formula	symmetry	system	method	result
ordered Cs<sub>0.75</sub>K<sub>0.25</sub>MnF<sub>5</sub>(101) surface	Cmm2	from the bulk band edges	ML-HSE06	electron affinity 5.3 eV
MnFe<sub>3</sub>Ge<sub>4</sub>Sb<sub>8</sub>	P-3m1	-	ML-r2SCAN	spin polarisation at Fermi level 2 %
LaScO<sub>2</sub>Br<sub>2</sub>	I-42m	-	ML-r²SCAN+rVV10	hole mass (in the ab plane) 1.6 m_e
Cu2MgP2S6	C2/c	-	ML-r²SCAN+rVV10	Debye temperature of the mean phonon frequency 498 K
PbAl<sub>2</sub>O(BO<sub>3</sub>)<sub>2</sub>	R32	-	ML-r²SCAN+SOC	conduction spin splitting coefficient α 0.221 eV Å
Ni9ZnGa2	P4/mmm	-	ML-r2SCAN	interband ε2 (3 eV) 9
MgSnSb	P-3m1	-	ML-r²SCAN+rVV10	vibrational free energy (1000 K) -473 meV/atom
TaNiFePd	Pmmm	-	ML-r2SCAN	lowest plasmon 14 eV